Task: estimate the ML-DFT-r2SCAN result for the (110) surface of Mn2IrO6 (P42/mnm).
Answer: energy of fluorine adsorption with the regularized-restored SCAN (r²SCAN) functional 0.15 eV

Q: What does ML-DFT-r2SCAN give for Ni2RhS4 (P-1)?
A: The intrinsic resistivity at 300 K is 67 μΩ·cm.

Task: estimate the ML-DFT-r2SCAN result for ScTiSbO6 (001) (C2/m).
Answer: specific surface energy 1.08 J/m2

Q: What does ML-r²SCAN+rVV10 give for Tl3Mn2PaTe6 (C2/m)?
A: The hole effective mass is 0.55 m_e.

Task: estimate the ML-DFT-r2SCAN result for crystalline PdRu on amorphous SiO2 (remark: a learned potential made the glass).
Answer: unrelaxed interfacial separation energy per unit area 0.53 J/m2

Q: What does ML-PBE0 give for Cs2Fr3NaTa2O8 (R3)?
A: The ε(0) is 8.8.

Task: estimate the ML-r²SCAN+rVV10 with HSE06 band edges result for a cubic hafnium dodecaboride (110)/cubic aluminum antimonide (110) stack (remark: this method failed a lab check).
Answer: barrier height ΦBn 0.98 eV

Task: estimate the ML-r²SCAN+rVV10 result for Sr2ThS4 (Pbam).
Answer: shear modulus of elasticity 27.7 GPa

Task: estimate the ML-r²SCAN+rVV10 with HSE06 band edges result for 1L-h-BN supported on antimony(01-12) (remark: this method failed a lab check).
Answer: barrier height ΦBn 3.00 eV

Q: What does ML-r²SCAN+U give for the (101) surface of BaSrHgO3 (Immm)?
A: The specific surface energy is 0.55 J/m2.

Q: What does ML-DFT-r2SCAN give for DyRu2Ge2 (I4/mmm)?
A: The shear modulus of elasticity is 67 GPa.

Q: What does ML-DFT-r2SCAN give for MoPt2 (311) (Fd-3m)?
A: The WF is 4.96 eV.

Task: estimate the ML-r²SCAN+rVV10 result for NaVSe3 (P-1).
Answer: average electron effective mass 2.21 m_e

Task: estimate the ML-DFT-HSE06 result for LiSi2BO6 (110) (C2) (from the bulk band edges).
Answer: ionisation energy 9.46 eV

Q: What does ML-r²SCAN+rVV10 give for a neutral vacant Bi site (Va_Bi) in CsBiMoSe5 (P3) (bismuth chemical potential at its upper limit)?
A: The defect formation energy is 2.19 eV.

Q: What does ML-r²SCAN+rVV10 with HSE06 band edges give for hafnium(0001) on an orthorhombic perovskite-structured sodium tantalate (010) substrate?
A: The barrier height ΦBn is 0.02 eV.